Output of a DFT surrogate for materials that may not exist (not simulated directly):

| Crystal | Symmetry | System | Method | Remark | Result |
|---|---|---|---|---|---|
| PtCr gate electrode on amorphous silica | - | - | ML-r²SCAN | a learned potential made the glass; this method failed a lab check | effective gate work function φ_m,eff 4.50 eV |
| Ti6OC2(10-11) slab | P-31m, No. 162 | - | ML-RPBE | - | E_ads(H) from RPBE -1.04 eV |
| amorphous Ir86Mg14 oxynitride with 33% N | - | - | ML-r²SCAN | a learned potential made the glass | static dielectric constant 17.1 |
| Ge0.34375Si0.65625–Ge0.875Si0.125 heterointerface on Si(001) | - | - | ML-HSE06 + SOC | this method failed a lab check | E_c(Si0.125Ge0.875) - E_c(Si0.65625Ge0.34375) 0.22 eV |
| YTiCo11 | Imm2, No. 44 | Co/Y site exchange, charge: 0 | ML-r²SCAN | - | E_f (close antisite pair) 2.12 eV |
| Li4CaN2 | I41/amd, No. 141 | - | ML-r²SCAN | - | bulk modulus B_0 59 GPa |
| Po3Bi4Te2Se6 | R3m, No. 160 | point defect Cu_Se | an ML model of the study of a defect (r2SCAN+rVV10, against HSE06's band edges) | further charges may be stable | ΔE_f of the defect at midgap under optimal growth conditions for its formation 1.12 eV |
| Ca2HgZnS4 | I-4, No. 82 | point defect S_i, in the growth that favours it most | ML-r2SCAN+rVV10 with HSE06 band edges | further charges may be stable | defect formation enthalpy with the Fermi energy at midgap 1.03 eV |